According to ML-r²SCAN+rVV10, BaMgTeS (space group Cm) (evaluated at temperature T = 300 K) has a four phonon percent of heat carrying phonons scattering of 8.2.
At the ML-r²SCAN level, CaHI (space group P4/nmm) (at 300 K) shows a four phonon percent of heat carrying phonons scattering of 9.1.
According to ML-r²SCAN, Cs2K7CeFeCl18 (space group R3) (evaluated at temperature T = 300 K) has a four phonon percent of heat carrying phonons scattering of 14.3.
At the ML-r²SCAN+U level, K3Co2F9 (space group C2/c) (at 300 K) shows a four phonon percent of heat carrying phonons scattering of 20.6.
According to ML-r²SCAN, Ag2Cu2ZrBr4 (space group I-42m) (at 300 K) has a four phonon percent of heat carrying phonons scattering of 23.4.
At the ML-r²SCAN+U level, cobalt manganese oxide (CoMnO3) (space group P2_1) (evaluated at temperature T = 300 K) shows a four phonon percent of heat carrying phonons scattering of 3.64.
At the ML-r²SCAN level, HfGeO4 (space group I41/amd) (at 300 K) shows a four phonon percent of heat carrying phonons scattering of 4.22.
According to ML-r²SCAN, cesium gadolinium tungsten oxide (CsGdW2O8) (space group P2/c) (evaluated at temperature T = 300 K) has a four phonon percent of heat carrying phonons scattering of 9.9.
At the ML-r²SCAN level, Zn2SiSnAs4 (space group I-42d) (evaluated at temperature T = 300 K) shows a four phonon percent of heat carrying phonons scattering of 9.3.
According to ML-r²SCAN, Y3MnInS7 (space group P63) (at 300 K) has a four phonon percent of heat carrying phonons scattering of 6.5.
At the ML-r²SCAN level, yttrium silver palladium oxide (YAg3PdO4) (space group Pbca) (evaluated at temperature T = 300 K) shows a four phonon percent of heat carrying phonons scattering of 17.6.
According to ML-r²SCAN+U, Y2Mn3TeAs2O14 (space group Cm) (evaluated at temperature T = 300 K) has a four phonon percent of heat carrying phonons scattering of 6.9.
At the ML-r²SCAN level, Sr7BCl12 (space group R3) (evaluated at temperature T = 300 K) shows a four phonon percent of heat carrying phonons scattering of 9.9.
According to ML-r²SCAN, barium praseodymium beryllium oxide (BaPr2BeO5) (space group I4/mcm) (evaluated at temperature T = 300 K) has a four phonon percent of heat carrying phonons scattering of 9.4.
At the ML-r²SCAN level, CaTi(BO3)2 (space group R-3) (evaluated at temperature T = 300 K) shows a four phonon percent of heat carrying phonons scattering of 5.30.
According to ML-r²SCAN+U, MgNiSi2O6 (space group C2/c) (evaluated at temperature T = 300 K) has a four phonon percent of heat carrying phonons scattering of 5.35.
According to ML-r²SCAN+rVV10, CdBe2Te3 (space group Cc) (at 300 K) has a four phonon percent of heat carrying phonons scattering of 9.0.
According to ML-r²SCAN, Nd28TiV3Se32O16 (space group Pc) (evaluated at temperature T = 300 K) has a four phonon percent of heat carrying phonons scattering of 9.1.
According to ML-r²SCAN, CeMnSbO (space group P4/nmm) (evaluated at temperature T = 300 K) has a four phonon percent of heat carrying phonons scattering of 8.6.
At the ML-r²SCAN+U level, cadmium tellurate (CdTeO4) (space group P2_1/c) (evaluated at temperature T = 300 K) shows a four phonon percent of heat carrying phonons scattering of 7.8.
According to ML-r²SCAN+rVV10, scandium vanadium cobalt antimonide (ScVCo2Sb2) (space group Pmn2_1) (evaluated at temperature T = 300 K) has a four phonon percent of heat carrying phonons scattering of 2.75.
At the ML-r²SCAN level, M-dysprosium niobate (evaluated at temperature T = 300 K) shows a four phonon percent of heat carrying phonons scattering of 6.4.
According to ML-r²SCAN+rVV10, AlAsSe4 (space group Ibam) (evaluated at temperature T = 300 K) has a four phonon percent of heat carrying phonons scattering of 17.6.
At the ML-r²SCAN level, europium hafnium sulfide (EuHfS3) (space group Pnma) (evaluated at temperature T = 300 K) shows a four phonon percent of heat carrying phonons scattering of 9.4.